ML-r2SCAN predicts that Al3Mg on amorphous HfO2 (remark: a learned potential made the glass; this method failed a lab check) has an effective work function of 3.36 eV.